| formula | symmetry | system | method | valence band maximum below the vacuum level [eV] |
|---|---|---|---|---|
| SrSnF4 | P4/nmm | (001) surface | ML-r2SCAN | 6.11 |